Pb$_{2}$SeI$_{2}$ (R-3m, #166) / ML-r2SCAN+rVV10 / hole eff. mass (ab plane) 0.45 m_0
K$_{2}$MgCoF$_{6}$ (P4/mmm, #123) / ML-r2SCAN+U / hole eff. mass (ab plane) 21.5 m_0
Ba$_{2}$TeSe (R3m, #160) / ML-r2SCAN+rVV10 / hole eff. mass (ab plane) 1.13 m_0
KInBrCl (P4mm, #99) / ML-r2SCAN+rVV10 / hole eff. mass (ab plane) 0.240 m_0
TlPa(SO4)2 (R-3) / ML-DFT (r2SCAN) / hole eff. mass (ab plane) 8.3 m_0
MnZnInF$_{6}$ (P312, #149) / ML-r2SCAN+U / hole eff. mass (ab plane) 2.39 m_0
Li$_{6}$CaZrF$_{12}$ (I4$_{1}$/amd, #141) / ML-DFT (r2SCAN) / hole eff. mass (ab plane) 10.8 m_0
AuNbF$_{6}$ (R-3, #148) / ML-DFT (r2SCAN) / hole eff. mass (ab plane) 5.3 m_0
Dy$_{3}$AuSiSe$_{7}$ (P6$_{3}$, #173) / ML-DFT (r2SCAN) / hole eff. mass (ab plane) 0.67 m_0
BaAt2 (I4/mmm) / ML-r2SCAN+rVV10 / hole eff. mass (ab plane) 1.32 m_0
GdBiV$_{2}$O$_{8}$ (P-3m1, #164) / ML-DFT (r2SCAN) / hole eff. mass (ab plane) 1.99 m_0
Sb2PdO4 (P4/ncc) / ML-DFT (r2SCAN) / hole eff. mass (ab plane) 2.14 m_0